A fitted model's guesses for materials that may not exist:

| Crystal | Symmetry | Functional | Result |
|---|---|---|---|
| PtAg$_3$F$_8$ | C222, no. 21 | ML-r2SCAN | interband imaginary permittivity ε″ at 1 eV 1.06 |
| Pt$_6$Ga$_{10}$In$_{16}$V$_6$Zr | Cmmm, no. 65 | ML-r2SCAN | energy width ΔE of the hyperbolic window 0.000 eV |
| Ni$_7$Al$_2$Hf$_2$Er | I4/mmm, no. 139 | ML-r2SCAN | product of bulk resistivity and mean free path (ρ$_{0λ}$) along the optimal axis 12.1 ×10⁻¹⁶ Ω m² |
| Sn$_2$Cu$_2$ErCa | Pm, no. 6 | ML-r2SCAN | interband imaginary permittivity ε″ at 5 eV 7.74 |